Crystal	Symmetry	Theory	Work function [eV]
(11-24)-oriented TaMoAs2 surface	P-6m2, hexagonal	ML-r2SCAN	4.34